Estimated by a model fitted to DFT

At the ML-predicted r²SCAN+rVV10 level, cubic LuS (100) on an orthorhombic CaAg (001) substrate shows a work per unit area to separate the interface into two free surfaces of 1.1 J/m2.
At the ML-predicted r²SCAN+rVV10 level, TiSi$_{2}$ (021) [Cmcm] on a cubic V$_{3}$Si (100) substrate shows a work per unit area to separate the interface into two free surfaces of 3.7 J/m2.
According to ML-predicted r²SCAN+rVV10, L21 Co$_{2}$FeGa (100) on a fcc Pd (111) substrate has a work per unit area to separate the interface into two free surfaces of 4.6 J/m2.
According to ML-predicted r²SCAN+rVV10, cubic CdS (110) on a cubic Rb$_{2}$PbCl$_{6}$ (110) substrate has a work per unit area to separate the interface into two free surfaces of 0.2 J/m2.
At the ML-predicted r²SCAN+rVV10 level, C40 NbGe$_{2}$ (0001) on a cubic YZn (100) substrate shows a work per unit area to separate the interface into two free surfaces of 3 J/m2.
According to ML-predicted r²SCAN+rVV10, bcc Na (110) on a trigonal CaSb$_{2}$O$_{6}$ (10-11) substrate (remark: this method failed a lab check: work of separation) has a work per unit area to separate the interface into two free surfaces of 2.1 J/m2.
According to ML-predicted r²SCAN+rVV10, monoclinic Pd$_{7}$Se$_{2}$ (10-1) on a tetragonal Zr$_{3}$Ge (100) substrate has a work per unit area to separate the interface into two free surfaces of 4.3 J/m2.
According to ML-predicted r²SCAN+rVV10, tetragonal TiSb$_{2}$ (110) on a hexagonal HfB$_{2}$ (10-11) substrate has a work per unit area to separate the interface into two free surfaces of 2.4 J/m2.
According to ML-predicted r²SCAN+rVV10, Im-3m Nb(110) on Cmcm YGe3(001) has a work per unit area to separate the interface into two free surfaces of 3 J/m2.
According to ML-predicted r²SCAN+rVV10, Pbcn V2C(010) on P63/mmc Hf(10-10) has a work per unit area to separate the interface into two free surfaces of 4.9 J/m2.
At the ML-predicted r²SCAN+rVV10 level, Pm-3m YZn(100) on Fm-3m Rb2PtCl6(111) (remark: this method failed a lab check: work of separation) shows a work per unit area to separate the interface into two free surfaces of 2.5 J/m2.
According to ML-predicted r²SCAN+rVV10, Pd$_{2}$Si (11−21) covered by La (001) (remark: this method has passed no lab check, and failed one on pairs that react) has a reversible work per unit area to separate the interface into two free surfaces of 2.8 J/m2.